Crystal  Space group  System  Theory  Result
non-crystalline 84.4SiO2·10.4Y2O3·5.2La2O3  -  -  an ML model of a learned potential  density (d) 3.1 g/cc
tetragonal ScHfTaO6  P4_2nm  (110) facet  ML-r2SCAN meta-GGA  VBM depth below vacuum 7.6 eV